Estimated by a model fitted to DFT

Q: What does ML-HSE06 give for a nearest-neighbor pair of substitutional Sc on the Hf sublattice and In substituting for Hf in polar orthorhombic HfO2 in Pca21 (remark: shallow levels aren't counted)?
A: The +2/+1 level below the conduction band minimum is 5.67 eV.

Q: What does ML-estimated HSE06 give for interstitial Be next to a Co_i interstitial in diamond cubic Si in Fd-3m (remark: shallow levels aren't counted)?
A: The transition level above valence band (+1/0) is 1.1 eV.

Task: estimate the surrogate HSE06 result for Sb on Si's site next to Sn on C's site in 3C-SiC in F-43m.
Answer: binding energy (positive if they attract) (Sb_Si(+1) + Sn_C(0) → Sb_Si–Sn_C(+1)) -0.32 eV

Q: What does ML-estimated HSE06 give for the +1 state of vacancy-assisted As on O sites (with V_O) in MgO (rock-salt)?
A: The long-range migration barrier is 3.33 eV.